Estimates for ideal, clean interfaces

crystal  method  remark  work of separation [J/m²]
PtSi (101) deposited on InSe (0001) (P-6m2)  ML-predicted r²SCAN+rVV10  this method failed a lab check: work of separation  0.5
Os (0001) deposited on MgTe2O5 (001)  ML-predicted r²SCAN+rVV10  this method failed a lab check: work of separation  1.01
Pm-3m Cu3Au(111) on Pm-3m LuMg(100)  ML-predicted r²SCAN+rVV10  -  3.28
WC (10-10) deposited on monoclinic Al2O3 (100)  ML-predicted r²SCAN+rVV10  this method failed a lab check: work of separation  0.96
R-3m KErS2(10-11) on P42/mnm MgF2(100)  ML-predicted r²SCAN+rVV10  -  0.45
P63/mmc ScTe(10-10) on P63/mcm Zr5Si3(0001)  ML-predicted r²SCAN+rVV10  -  1.44
Zr3GeO8 (001) deposited on ZnSiN2 (010)  ML-predicted r²SCAN+rVV10  -  2.99
Pt2B (10-10) deposited on WC (11-20)  ML-predicted r²SCAN+rVV10  -  4.76
AgMg(110) on RuB2(210) (ruthenium diboride structure)  ML-predicted r²SCAN+rVV10  this method has passed no lab check, and failed one on pairs that react  2.58
TiAl3 (001) deposited on NiSi2 (111)  ML-predicted r²SCAN+rVV10  -  2.93
NiSi (111) deposited on KI (100)  ML-predicted r²SCAN+rVV10  this method failed a lab check: work of separation  0.59
NbGe2 (10-10) deposited on ZnTe (110)  ML-predicted r²SCAN+rVV10  this method failed a lab check: work of separation  1.05
AgMg (110)/RuSi (110) interface  ML-predicted r²SCAN+rVV10  this method has passed no lab check, and failed one on pairs that react  2.53
FeNi3 (110) deposited on LiCl (100)  ML-predicted r²SCAN+rVV10  this method failed a lab check: work of separation  0.56
PdCu3 (110) deposited on NaAlF4 (010)  ML-predicted r²SCAN+rVV10  this method failed a lab check: work of separation  0.53
Pm-3m TiRe(111) on Pm-3m ThRh3(111)  ML-predicted r²SCAN+rVV10  -  4.32